1. ZrV4SiO8 (F-43m, #216): ML-r2SCAN meta-GGA incompressibility 187 GPa
2. Cu3VO3 (P2_1, #4): ML-r2SCAN+U incompressibility 114 GPa
3. HgAl2SnP4 (P-42m, #111): ML-DFT (PBEsol) incompressibility 76 GPa
4. Nb6NiIn (Pm-3): ML-r2SCAN meta-GGA incompressibility 173 GPa
5. CrScGe (I4/mmm, #139): ML-r2SCAN meta-GGA incompressibility 91 GPa
6. Ag2Zn2O5 (P1): ML-r2SCAN meta-GGA incompressibility 90 GPa
7. KHf8C4Te8 (P-3m1): ML-r2SCAN meta-GGA incompressibility 40 GPa
8. Ni3PS (P21/m): ML-r2SCAN meta-GGA incompressibility 146 GPa
9. Ta2Mn3V2Ir (Pmmm, #47): ML-r2SCAN meta-GGA incompressibility 203 GPa
10. Al2Co7Bi4P4Au2 (P4/mmm): ML-r2SCAN meta-GGA incompressibility 91 GPa
11. Mo15N16 (Cm, #8): ML-r2SCAN meta-GGA incompressibility 338 GPa
12. YGa3O6 (Pnma, #62): ML-r2SCAN meta-GGA incompressibility 190 GPa
13. Fe16Si24PdAu7 (P2_12_12_1, #19): ML-r2SCAN meta-GGA incompressibility 160 GPa
14. Ba12Ir5GeO24 (P-1, #2): ML-r2SCAN meta-GGA incompressibility 98 GPa
15. Al7GaSb8 (F-43m): ML-r2SCAN+rVV10 incompressibility 57 GPa
16. Cr3FePd5S5 (P4/mmm, #123): ML-r2SCAN+D4 incompressibility 111 GPa
17. Rb3Zr2O6 (I4/mmm, #139): ML-r2SCAN meta-GGA incompressibility 68 GPa
18. Ag5TeSe4 (P-1, #2): ML-r2SCAN meta-GGA incompressibility 35 GPa
19. Ba2CuHfSe5 (Cmc2_1, #36): ML-DFT (PBEsol) incompressibility 42 GPa
20. La5Ga2Bi (I4/mcm, #140): ML-r2SCAN+rVV10 incompressibility 46 GPa
21. ZrTa3VCoB24 (R3m, #160): ML-r2SCAN meta-GGA incompressibility 250 GPa
22. LaScB12 (P4/mmm, #123): ML-r2SCAN meta-GGA incompressibility 178 GPa
23. Cs2TlNa2Cl5 (C2/m, #12): ML-r2SCAN meta-GGA incompressibility 18 GPa
24. Bi2MnTiO6 (P21): ML-r2SCAN+U incompressibility 66 GPa